Estimates, from a fitted model

# ML-estimated lattice constant a [angstroms]; ML-estimated thermal conductivity k [W/(m K)]; ML-estimated Debye temperature [K]; ML-estimated highest optical phonon frequency [meV]
TmCuAl [P63/mmc], 6.27, 23.2, 305, 36.3
MnRhNi [Fm-3m], 3.34, 41.4, 374, 31.3
LaRh [Pm-3m], 3.82, 36.1, 182, 16.5
Be2Sn [P6_3/mmc], 4.93, 45.7, 474, 60.0
Ti0.93Nb0.07SiNi1.01 [F-43m], 6.6, 7.1, 577, 53.7
NdPPbO5 [P3_121], 7.6, 1.51, 334, 128
GdNi4.69Ga0.31 [P6/mmm], 5.19, 22.3, 370, 37.9
CuCoSb2 [P-3m1], 4.05, 28.2, 276, 32.5
MnGdCoO4 [I4/mmm], 4.55, 3.04, 423, 81.6
Ni21Sn2Si6 [Fm-3m], 6.6, 17.5, 433, 48.0
Sn21Pt8 [I4_1/a], 8.3, 20.7, 232, 22.8
Ba3Ag2Ge2S8 [I-43d], 8.4, 0.65, 236, 49.7
ZnSnTeO6 [P4_2/mnm], 4.86, 12.6, 496, 97.5
LiNiAlF6 [P4_2/mnm], 4.92, 4.57, 565, 80.1
Ir0.27Zn0.73Se [Fm-3m], 7.2, 1.87, 222, 27.7
Ca(BaN)2 [I4/mcm], 5.35, 1.32, 217, 60.3